Neural-network predictions (not first-principles results)

[ML-DFT (r2SCAN)] Y2Pt4GeAs3 (space group P-4m2): plasma frequency = 3.92 eV